Na15Sr3Ta3GaAsP12(010) (Cm) was studied in ML-DFT (r2SCAN), where its surface energy equals 0.56 J/m².

Within ML-r2SCAN+U, Sr7Ti3ZnGa3O25 (R3m) is found to have a heat of formation of -2.53 eV per atom.

W3Al(210) (Fm-3m) was studied in ML-DFT (r2SCAN), where its surface energy equals 2.89 J/m².

Vacancy-mediated Ta self-diffusion in ZrTaAl6Mo6 (P-6) (path: the easiest) was studied in ML-r2SCAN+rVV10 on a learned potential's paths, where its migration energy ΔE_m equals 2.29 eV.

Within ML-r2SCAN+rVV10, amorphous Al78Ti18Hf4 oxide (remark: a learned potential made the glass) is found to have a formation energy relative to the pure elements of -3.27 eV per atom.

The (100) surface of NaZn2Ge2 (I4/mmm) was studied in ML-DFT (r2SCAN), where its workfunction equals 4.03 eV.

The (120) surface of Cs2PbO2 (Pca21) (from the bulk band edges) was studied in ML-r2SCAN+rVV10, where its E_vac − E_VBM equals 2.85 eV.

Within ML-DFT (r2SCAN), LaY4Au4 (Immm) is found to have a heat of formation of -0.80 eV per atom.

the InxGa1−xAs (x = 0.8125)/InxGa1−xAs (x = 0.9375) heterojunction grown on InP(001) was studied in ML-HSE06+SOC (remark: this method failed a lab check), where its E_c(In0.9375Ga0.0625As) - E_c(In0.8125Ga0.1875As) equals -0.04 eV.

LiAs3O8 (C2/c) was studied in ML-hybrid DFT (HSE06), where its estimated energy band gap equals 3.36 eV.

Within ML-r2SCAN+rVV10, a neutral S vacancy in Bi2Sn2S5 (P-3m1) (S-rich) is found to have a ΔE_f of 1.61 eV.

NiPd5(0001) (P-62m) was studied in ML-DFT (r2SCAN), where its r2SCAN E_ad(CO) equals -1.99 eV.

amorphous Sc0.8B0.2O1.5 on 4H-SiC was studied in ML-r2SCAN with hybrid band edges (remark: a learned potential made the glass; this method failed a lab check), where its conduction band offset (CBO, Sc0.8B0.2O1.5 relative to 4H-SiC) equals 0.94 eV.

Within ML-DFT (r2SCAN), TiSn15F64 (P1) is found to have an ion-clamped dielectric constant (r²SCAN) of 2.28.

Li2VO3 (C2/c) was studied in ML-r2SCAN+U, where its compression modulus equals 116 GPa.

The (0001) surface of KRhTeO6 (P312) (from the bulk band edges) was studied in ML-hybrid DFT (HSE06), where its E_vac − E_VBM equals 5.27 eV.

Within ML-r2SCAN+rVV10, TiHTeI (R3m) is found to have an estimated energy band gap of 1.07 eV.

Within ML-DFT (r2SCAN), Ga in Al at 550 K is found to have a Gibbs energy of GB segregation of -0.23 eV.

Br solute in Pt at 800 K was studied in ML-DFT (r2SCAN), where its Gibbs energy of GB segregation equals -0.94 eV.

Within ML-DFT (r2SCAN), Ti5Nb5As6 (Amm2) is found to have a compression modulus of 166 GPa.

Pr7HoZn8Au8 (R3) was studied in ML-DFT (r2SCAN), where its compression modulus equals 79 GPa.

Ga12Si3Ru8Au9 (P-43m) was studied in ML-DFT (PBEsol), where its resistivity ρ at 300 K equals 41.6 micro-ohm cm.

Within ML-DFT (r2SCAN), Tm2Zr2Sn5GeRu2 (C2/m) is found to have a compression modulus of 105 GPa.

Within ML-r2SCAN with HSE06's shift, amorphous Zn21Te79 (remark: a learned potential made the glass; this method failed a lab check) is found to have an estimated Tauc gap of 0.71 eV.